Machine-learning estimates for real and hypothetical materials:

Compound & Theory & Remark & CBO (BiInO3 − CaSnO3) [eV] \\
\hline
CaSnO3/BiInO3 heterojunction on a (001) SrZrO3 substrate & an ML model of a dielectric-dependent hybrid + spin-orbit coupling & this method failed a lab check & 0.5 \\